Estimates, from a fitted model

Columns: ML-estimated formation enthalpy [eV atom⁻¹]; ML-estimated volume per atom [Å³]; ML-estimated Debye temperature [K]
HgKSI (Pna2$_1$) -0.85 33.4 120
ScMn -0.16 17.72 380
platinum dibromide -0.32 27.1 120
rubidium praseodymium fluoride RbPrF$_4$ -3.96 16.63 290
TaBi intermetallic 0.02 23.0 190
Li2HgO2 -1.48 12.66 260
Ga$_2$CuSi$_2$O$_7$F$_2$ -2.58 11.27 530
RuC$_4$S$_4$ (P2$_1$/c) 0.25 21.6 200
zirconium manganese telluride ZrMn$_3$Te$_5$ -0.70 26.6 190
Hf$_2$Co intermetallic -0.35 18.01 210
ZrSe3O8 -1.61 14.64 290
I2CuCl4 -0.41 30.2 120
sodium yttrium beryllium fluoride Na$_5$Y$_2$BeF$_{13}$ -3.64 12.93 390
ZrAgNO -1.73 13.34 360
GeFe$_2$Te$_4$ -0.18 24.7 180
zirconium iron fluoride ZrFeF$_7$ -3.32 14.86 320